These calculated values have been blurred a little, so none is exact

Task: estimate the approximate HSE06 result for N on C's site next to P on Si's site in 3C-SiC in F-43m.
Answer: trap level Et − Ev (0/2+) 2.03 eV

Task: estimate the approximate HSE06 result for a carbon-on-oxygen substitution next to a nitrogen-on-oxygen substitution in ordered Hf₀.₅Zr₀.₅O₂ in Pc (an ordered alloy) (remark: a level of C_O–N_O may be missing).
Answer: trap level Et − Ev (0/1+) 3.73 eV

Task: estimate the approximate HSE06 result for a carbon-on-oxygen substitution next to a sulfur-on-oxygen substitution in monoclinic gallia.
Answer: E_bind (positive if bound) for neutral defects 1.1 eV

Q: What does approximate HSE06 give for Fe on Ga's site next to Zn on Ga's site in wurtzite GaN in P63mc?
A: The E_bind (positive if bound) for Fermi level in the middle of the gap is 0.04 eV.

Q: What does approximate HSE06 give for zinc at a substitutional site next to a carbon interstitial defect in silicon (Si) (remark: Zn_Si–C_i can rearrange into a lower defect)?
A: The trap level Et − Ev (2-/1-) is 1.05 eV.

Task: estimate the approximate HSE06 result for a magnesium-on-gallium substitution next to a nitrogen-on-arsenic substitution in gallium(III) arsenide (GaAs).
Answer: E_bind (positive if bound) for neutral defects 1 eV

Q: What does approximate HSE06 give for a lanthanum vacancy defect next to a hydrogen interstitial defect in rhombohedral lanthanum aluminum oxide?
A: The E_bind (positive if bound) for Vac_{La}′′′ + Hᵢ• ⇌ (Vac_{La}-Hᵢ)′′ is 1.75 eV.

Task: estimate the approximate HSE06 result for a nitrogen-on-oxygen substitution next to an yttrium-on-aluminum substitution in α-aluminium oxide.
Answer: E_bind (positive if bound) for N_{O}× + Y_{Al}× ⇌ (N_{O}-Y_{Al})× 0.22 eV

Task: estimate the approximate HSE06 result for a fluorine-on-oxygen substitution next to a lanthanum-on-zirconium substitution in monoclinic zirconium oxide.
Answer: trap level Et − Ev (0/1+) 0.36 eV

Task: estimate the approximate HSE06 result for a magnesium-on-hafnium substitution next to a tantalum-on-hafnium substitution in monoclinic hafnium dioxide.
Answer: trap level Et − Ev (2-/1-) 5.07 eV

Q: What does approximate HSE06 give for a germanium-on-aluminum substitution next to a sulfur-on-nitrogen substitution in aluminum nitride (AlN)?
A: The E_bind (positive if bound) for neutral defects is 1.55 eV.

Task: estimate the approximate HSE06 result for a fluorine-on-oxygen substitution next to a fluorine interstitial defect in low quartz (silicon dioxide) (remark: F_i can rearrange into a lower defect).
Answer: E_bind (positive if bound) for F_{O}′ + Fᵢ′ ⇌ (F_{O}-Fᵢ)′′ -0.56 eV